# Machine-learning estimates for real and hypothetical materials

[ML-DFT (r2SCAN)] NbCrAu2 in Fm-3m: ΔHf = 0.00 eV per atom